Surrogate-model predictions

At the estimated HSE06 level, Lu on Hf's site next to interstitial Hf in polar orthorhombic HfO2 shows a binding energy evaluated at the conduction band's bottom of -0.09 eV.